A fitted model's guesses for real and hypothetical materials.

When NiAl(110) on a Co-terminated CoSi(111) (FeSi structure) substrate is calculated with ML-r2SCAN+rVV10 (remark: this method failed a lab check), the W_sep is 3.1 J m-2. When a (110)-oriented surface of NaPrSi2O6 (C2/c, monoclinic) is calculated with ML-r2SCAN meta-GGA (remark: 4f levels left out), the ionization energy is 6.5 eV. We ran ML-r2SCAN+rVV10 on the palladium silver antimonide Pd4AgSb (P2_1/m, monoclinic) and found that its G is 37 GPa. We ran ML-vdW-DF-cx on Cu2Sb2Se3 (P-3, trigonal) and found that its predicted band-gap energy is 0.0 eV. When amorphous Y73Mo27 oxide is calculated with ML-r2SCAN with HSE06's shift (remark: a learned potential made the glass; this method failed a lab check), the predicted optical gap E_opt from Tauc extrapolation is 4.0 eV. We ran ML-r2SCAN meta-GGA on a dilute Ge solute in face-centered cubic Pd and found that its solution energy relative to the elemental solute is -1.4 eV. When SmTaAl2Zn4Rh7 (I-4, tetragonal) is calculated with ML-r2SCAN meta-GGA, the bulk modulus B is 174 GPa. We ran ML-r2SCAN meta-GGA on F dissolved in Ag at 400 K and found that its Gibbs free energy of grain boundary segregation is -0.7 eV. We ran ML-r2SCAN+rVV10 with HSE06 band edges on Pnma GdAlO3(110) on P-421m BaSe3(100) (remark: 4f levels left out) and found that its hole barrier from GdAlO3 into BaSe3 is -2.3 eV. We ran ML-HSE06+SOC on the ZnCdSe (Zn content 68.75%)/AlAsP (P content 18.75%) interface, pseudomorphic on In0.125Al0.875As(001) (remark: this method failed a lab check) and found that its electron barrier from Zn0.6875Cd0.3125Se into AlAs0.8125P0.1875 is 0.3 eV. When hexagonal C(0001) on CaZrO3(100) is calculated with ML-r2SCAN+rVV10 with HSE06 band edges (remark: this method failed a lab check), the Ec − EF at the interface is 2.9 eV. When Sn4TeS3 (Pmn2_1, orthorhombic) is calculated with ML-HSE06 hybrid DFT, the predicted band-gap energy is 0.8 eV.